ML-r2SCAN+rVV10 with HSE06 band edges gives a film of Cu3Au (111) on ZrO2-ended BaZrO3 (001) a φBn of 1.85 eV. ML-r2SCAN+rVV10 with HSE06 band edges predicts that Mg(0001) on Ti-ended CaTiO3(010) (orthorhombic perovskite structure) has a φBn of 0.07 eV. ML-r2SCAN+rVV10 with HSE06 band edges predicts that a film of CoAl (110) on rutile-type TiO2 (110) has a φBn of 0.36 eV. ML-r2SCAN+rVV10 with HSE06 band edges gives a film of Ir (001) on Hf-ended SrHfO3 (101) a φBn of 3.14 eV. ML-r2SCAN+rVV10 with HSE06 band edges predicts that a film of Ir (111) on BaO (001) has a φBn of 2.08 eV. ML-r2SCAN+rVV10 with HSE06 band edges gives Ga(010) on WO3(010) (monoclinic tungsten trioxide structure) a φBn of -0.11 eV. ML-r2SCAN+rVV10 with HSE06 band edges predicts that a film of Bi (0001) on ZrSiO4 (100) has a φBn of 1.91 eV. ML-r2SCAN+rVV10 with HSE06 band edges predicts that Mo(110) on Ta2O5(111) (B-type pentoxide structure) has a φBn of 0.82 eV. ML-r2SCAN+rVV10 with HSE06 band edges predicts that a film of Os (0001) on Al2SiO5 (001) has a φBn of 3.91 eV. ML-r2SCAN+rVV10 with HSE06 band edges predicts that a film of Ru (0001) on K-ended KMgF3 (001) has a φBn of 5.79 eV. ML-r2SCAN+rVV10 with HSE06 band edges predicts that a film of Bi (0001) on Y2SiO5 (−111) has a φBn of 3.33 eV. ML-r2SCAN+rVV10 with HSE06 band edges predicts that a film of Cu (001) on corundum-type Ga2O3 (01−12) has a φBn of 1.34 eV. ML-r2SCAN+rVV10 with HSE06 band edges gives a film of CuAu (101) on LiYF4 (101) a φBn of 4.54 eV. ML-r2SCAN+rVV10 with HSE06 band edges predicts that a film of Pt (111) on CuAlO2 (01−12) has a φBn of 2.21 eV. ML-r2SCAN+rVV10 with HSE06 band edges predicts that CuPd(110) on NaF(001) (rock salt structure) has a φBn of 4.36 eV. ML-r2SCAN+rVV10 with HSE06 band edges gives a film of Pb (001) on NaCl (110) a φBn of 2.81 eV.